Machine-learning estimates, not calculations

In on Si's site next to Zn on Si's site in diamond cubic Si (Fd-3m) was studied in ML-hybrid DFT (HSE06), where its pairing energy (positive if bound) for neutral defects equals 1.47 eV.
A pair made of a Cl atom occupying a C lattice site and O in an interstitial position in zinc-blende silicon carbide was studied in ML-estimated hybrid DFT (HSE06), where its pairing energy (positive if bound) for Cl_C^2+ + O_i^0 -> (Cl_C-O_i)^2+ equals 0.16 eV.
Within estimated hybrid DFT (HSE06), Fe on Hf's site next to Fe on Hf's site in monoclinic HfO2 (P21/c) is found to have a pairing energy (positive if bound) for Fe_Hf^0 + Fe_Hf^+ -> (Fe_Hf-Fe_Hf)^+ of 0.21 eV.
Within ML-hybrid DFT (HSE06), Re on Ga's site next to interstitial F in wurtzite GaN (P63mc) is found to have a pairing energy (positive if bound) for Re_Ga^2+ + F_i^- -> (Re_Ga-F_i)^+ of 1.25 eV.
A pair made of a Si atom occupying a N lattice site and a Ti atom occupying an Al lattice site in wurtzite aluminum nitride (P6_3mc, No. 186) was studied in ML-predicted hybrid DFT (HSE06), where its pairing energy (positive if bound) for Si_N^+ + Ti_Al^+ -> (Si_N-Ti_Al)^2+ equals 0 eV.